Predictions of a model fitted to DFT for known or invented materials:

When amorphous Cu67Ba33 oxide is calculated with ML-r2SCAN+rVV10 (remark: a learned potential made the glass), the ΔEf is -1.69 eV per atom.
When the monolayer MoSe2/ZrC(100) interface is calculated with ML-r2SCAN+rVV10, the ideal work of separation (unrelaxed) is 0.56 J m⁻².
When amorphous Sb19As9Se72 is calculated with ML-r2SCAN+D3 (remark: a learned potential made the glass), the formation energy E_f is -0.05 eV per atom.
When the K2HfF6 (01-12) surface (P-3m1) (from the bulk band edges) is calculated with ML-hybrid DFT (HSE06), the ionization energy is 10.18 eV.
We ran ML-r2SCAN+U+rVV10 on NaV2SbOF14 (Cc) and found that its shear modulus G is 9.7 GPa.
When the W(Sb) alloy at 550 K is calculated with ML-DFT (r2SCAN), the ΔG_seg (bulk → GB) is -1.84 eV.
We ran ML-DFT (r2SCAN) on the Sr2La3PaN6 (001) surface (C2/m) and found that its ionization energy is 1.90 eV.
We ran ML-r2SCAN+rVV10 on LiZn2InS4 (I-42m) and found that its hole effective mass mp* is 0.92 m_e.
When the monolayer PtSe2/Cd(10-10) interface is calculated with ML-r2SCAN+rVV10 with HSE06 band edges (remark: this method failed a lab check), the barrier height ΦBn is 0.68 eV.
We ran ML-r2SCAN+D3 on amorphous Sb8As17Si8S67 (remark: a learned potential made the glass) and found that its predicted band gap excluding tail states is 2.16 eV.
When a neutral missing Pt atom in AgPtSi (Pnma) (Pt-rich) is calculated with ML-DFT (r2SCAN), the energy of formation is 1.78 eV.
When ZrSc2Cu14Pt4O (Amm2) is calculated with ML-DFT (r2SCAN), the formation enthalpy is -0.49 eV per atom.
We ran ML-DFT (r2SCAN) on MgCdZnO3 (C2/c) and found that its predicted bandgap energy is 1.35 eV.
We ran ML-DFT (r2SCAN) on ordered Ba0.5Sr0.5Ge2 (Pnma) (remark: without LO-TO splitting) and found that its ω_max(Γ) is 274 cm^-1.
We ran ML-DFT (r2SCAN) on the SrCr2O4 (011) surface (Pnma) and found that its specific surface energy is 1.64 J m⁻².
We ran ML-HSE06+SOC on an InP/Al0.125Ga0.875As0.6875Sb0.3125 heterostructure on a (110) AlP0.5Sb0.5 substrate (remark: this method failed a lab check) and found that its band offset VBM(InP) − VBM(Al0.125Ga0.875As0.6875Sb0.3125) is -0.63 eV.
When CsMnIrH6 (P4/nmm) is calculated with ML-DFT (r2SCAN), the electron band mass is 1.00 m_e.
We ran ML-G0W0 with spin-orbit coupling on Cs3ScSi2O6F2 (P-3m1) and found that its predicted bandgap energy is 7.65 eV.
We ran ML-r2SCAN+rVV10 on Cd(0001) on a WSi2(001) (molybdenum disilicide type) substrate (remark: this method failed a lab check) and found that its ideal work of separation is 1.54 J m⁻².
When CuGa3V4O16 (P2/m) is calculated with ML-hybrid DFT (HSE06), the predicted bandgap energy is 2.19 eV.
When Cs3AsSe3 (C2/c) is calculated with ML-r2SCAN+rVV10, the shear modulus G is 6.1 GPa.
When a KTa0.25Sb0.75O3/KTaO3 heterostructure on a (001) SrTiO3 substrate is calculated with an ML model of a dielectric-dependent hybrid+SOC (remark: this method failed a lab check), the band offset VBM(KTa0.25Sb0.75O3) − VBM(KTaO3) is -0.37 eV.
When the (100) surface of TcCd7As16 (I222) is calculated with ML-r2SCAN+rVV10, the specific surface energy is 0.62 J m⁻².
We ran ML-r2SCAN+rVV10 on Mg21Sb23 (P43212) and found that its hole effective mass mp* is 1.24 m_e.